Br3 In1 (C2/m, monoclinic)
functional: ML-r2SCAN+rVV10 and r2SCAN
electron polaron mass: 0.57 m_e